1. cadmium barium phosphide Cd$_2$BaP$_4$ (Pnma, No. 62): ML-r²SCAN vibrational free energy (600 K) -157 meV/atom
2. Ga$_4$NiZn$_2$Ge$_4$S$_{12}$ (I$\bar{4}$2m, No. 121): ML-r2SCAN+rVV10 cohesive energy 3.8 eV/atom
3. RhNiInMnScMg (Amm2, No. 38): ML-r²SCAN mean interband ε2 from 800 to 2500 nm 39
4. potassium gallium selenide KGaSe$_2$ (I4/mcm, No. 140): ML-r2SCAN+rVV10 highest phonon frequency 284 cm-1
5. In$_2$PbSe$_2$S$_2$ (Cccm, No. 66): ML-HSE estimated least direct gap with spin-orbit coupling 2.2 eV
6. potassium neodymium titanium oxide KNdTi$_2$O$_6$ (Fm$\bar{3}$m, No. 225): ML-r2SCAN+rVV10 highest phonon frequency 820 cm-1
7. K$_3$SbBr$_6$ (P4$_2$/m, No. 84): ML-r2SCAN+rVV10 shifted to the HSE06 gap refractive index at 589 nm (across c) 2.1
8. AuRhAg$_2$Al$_8$La$_4$ (R3m, No. 160): ML-r²SCAN lowest plasma frequency 2.4 eV
9. ordered Cs$_2$K$_{0.5}$Na$_{0.5}$PaS$_4$ (P2/m, No. 10): ML-r2SCAN shifted to the HSE06 gap with spin–orbit coupling refractive index at long wavelengths 2.1
10. Sc$_4$Ir$_2$ZnGa intermetallic (R$\bar{3}$m, No. 166): ML-r²SCAN interband ε2 (1 eV) 29
11. Pd$_{12}$Cu$_6$Ga$_3$Zn$_9$Ac$_2$K$_6$ (P3m1, No. 156): ML-r²SCAN Debye temperature 194 K
12. HfMg$_5$Ga$_2$Ag$_3$ intermetallic (F$\bar{4}$3m, No. 216): ML-r²SCAN formation energy with spin-orbit coupling -0.1 eV/atom
13. WFeV$_2$Ba$_4$O$_{11}$ (P2/m, No. 10): ML-r2SCAN+U and HSE06 birefringence 0.10
14. lutetium copper oxide LuCu$_7$O$_{12}$ (Im$\bar{3}$, No. 204): ML-HSE reflectance below the gap 0.33
15. Y$_8$Ga$_4$Ru$_3$Pt intermetallic (C2/m, No. 12): ML-r2SCAN+rVV10 elastic constant (C11) 122 GPa
16. Cs2CaAt2Br2 (I4/mmm): ML-r2SCAN shifted to the HSE06 gap with spin–orbit coupling refractive index at 589 nm (across c) 1.9